These calculated values have been blurred a little, so none is exact

| compound | system | theory | binding energy (positive if they attract) (Mg_Zr(-2) + N_O(+4) → Mg_Zr–N_O(+2)) [eV] |
|---|---|---|---|
| baddeleyite (ZrO2) | Mg on Zr's site next to N on O's site | approximate HSE06 | 2.67 |